Source of all values: a machine-learned model estimating the named method's output, not calculations or measurements. Some random noise has been added.

At the estimated hybrid DFT (HSE06) level, the association energy (> 0 is attractive) for neutral defects for H on Ge's site next to Na on Ge's site in diamond-cubic Ge (Fd-3m) is about 2.2 eV.
Note that the estimated hybrid DFT (HSE06) pairing energy for neutral pair from neutral constituents (energy cost of separating the pair) for Fe_i–Cu_Ge in α-germanium is 1.6 eV.
Note on Li at an interstitial site trapped by a vacancy with four N on neighbouring lattice sites in germanium: incremental binding energy (separate cluster and interstitial minus the combined complex, all neutral) with estimated hybrid DFT (HSE06) is 2.0 eV.
Evaluating the pairing energy (isolated defects minus complex) for neutral pair from neutral constituents for Na on Si's site next to interstitial S in zinc-blende SiGe (F-43m, an ordered alloy) with estimated hybrid DFT (HSE06) gives 2.6 eV.
The estimated hybrid DFT (HSE06) functional places the overall binding energy for the vacancy-centred Zn3V cluster in Ge (remark: all defects neutral) at 3.0 eV.
Our estimated hybrid DFT (HSE06) estimate of the cluster binding energy (isolated neutral vacancy and dopants minus the neutral cluster) for the vacancy-dopant cluster S2C2V in α-Ge is 4.91 eV.
We consider a pair made of a substitutional Sr atom and a Na interstitial in diamond-cubic Ge, for which the estimated hybrid DFT (HSE06) pair binding energy for neutral pair from neutral constituents (isolated defects minus complex) is 1.83 eV.
What does estimated hybrid DFT (HSE06) give for the pair binding energy (neutral defects, isolated defects minus complex) of a complex of iron on the germanium site and the lithium interstitial in zinc-blende SiGe (F-43m, alloy in an ordered configuration)? about 1.5 eV.
At the estimated hybrid DFT (HSE06) level, the binding energy Eb (neutral pair from neutral constituents, positive = bound) for Ba on the Si site next to interstitial O in zinc-blende SiGe (F-43m, No. 216, an ordered alloy) is 1.31 eV.
The table lists the estimated hybrid DFT (HSE06) incremental interstitial binding energy for diamond cubic Si containing an interstitial B atom attached to the vacancy-centred Al2V cluster (remark: all defects neutral) as 5.5 eV.
Estimated hybrid DFT (HSE06) predicts the binding energy (positive if they attract) (between neutral defects) for the Sn–Cr complex (Sn_Si–Cr_Ge) in zinc-blende SiGe (alloy with ordered site occupancy) to be 0.5 eV.
The binding energy E_b (isolated defects minus complex) for neutral pair from neutral constituents that estimated hybrid DFT (HSE06) assigns to the Na–H complex (NaGe–HGe) in α-germanium is 2.3 eV.
At the estimated hybrid DFT (HSE06) level, the interstitial trapping energy for one Ta atom in an interstitial position bound to the vacancy-centred InV cluster in Si (remark: all defects neutral) is 2.53 eV.
Estimated hybrid DFT (HSE06) | the niobium–cobalt complex (Nb<sub>i</sub>–Co<sub>i</sub>) in zinc-blende Si<sub>0.5</sub>Ge<sub>0.5</sub> (ordered arrangement of the alloy atoms) | binding energy (positive if they attract) (between neutral defects) | 1.4 eV
In the estimated hybrid DFT (HSE06) description of a Zn_Si-Au_i pair in zinc-blende SiGe (#216, ordered alloy), the complex binding energy for neutral defects (positive means attraction) is 1.59 eV.
For the Au–Mn complex (Auᵢ–Mnᵢ) in α-germanium, we find the estimated hybrid DFT (HSE06) binding energy Eb (positive = bound) for neutral defects to be about 1.0 eV.
According to estimated hybrid DFT (HSE06), the stepwise interstitial binding energy for the Fe_i defect trapped by a vacancy with three Al on neighbouring lattice sites in diamond cubic Si (Fd$\bar{3}$m, no. 227) (remark: all defects neutral) equals 2.5 eV.
The estimated hybrid DFT (HSE06) result for the E_bind (neutral defects, energy released on pairing) of Mo on Si's site next to interstitial Hf in diamond cubic Si (Fd-3m) is 2.56 eV.
